Estimated by a model fitted to DFT

Q: What does ML-hybrid DFT (HSE06) give for a Be_Hf-Be_Hf pair in monoclinic hafnium oxide?
A: The binding energy (positive if they attract) (Be_Hf(-2) + Be_Hf(0) → Be_Hf–Be_Hf(-2)) is 1.32 eV.